This document contains no calculations or measurements, only machine-learned estimates of what each named method would give. Some random noise has been added.

Entry for silicon containing a single Cl interstitial and the Mn-on-Si substitution as nearest neighbours: ML-predicted HSE06 association energy (energy released on pairing, with all species neutral) = 0.2 eV.
Using ML-predicted HSE06, we find that the defect-defect binding energy for the nearest-neighbour configuration of the C_i defect and substitutional La on the Si site in Si (remark: all defects neutral) is 1.4 eV.
The interface segregation energy that ML-predicted r2SCAN assigns to C at an interstitial site at the interface that Si(001) forms with Pt (remark: an idealized interface) is -1.9 eV.
The pair binding energy that ML-predicted HSE06 assigns to Sr substituting for Zr and vanadium substituting for Zr side by side in monoclinic ZrO2 (remark: all defects neutral) is 4.7 eV.
For an interface holding C at an areal density of 4.7 nm^-2 between Mo(110) and BaO-ended BaTiO3(001) (cubic perovskite structure) (remark: not checked against measurements), the work of separation after relaxation at the ML-predicted r2SCAN level of theory is about 0.8 J/m².
[ML-predicted r2SCAN] The segregation energy (final minus initial energy as the dopant leaves the semiconductor interior for the best interface site) for substitutional P on the Si site sitting between the Ti film and the SiGe(110) surface (remark: an idealized interface) is -1.9 eV.
We consider the Au-on-Si substitution in the first coordination shell of Ru at an interstitial site in Si (Fd-3m) (remark: all defects neutral), for which the ML-predicted HSE06 pairwise binding energy is 1.6 eV.
